{"compound": "Zn-Zr-O-N glass (cation ratio Zn:Zr = 95:5, N/(N+O) = 0.07)", "method": "ML-DFT (r2SCAN)", "remark": "a learned potential made the glass", "static dielectric constant ε_0": 13.2}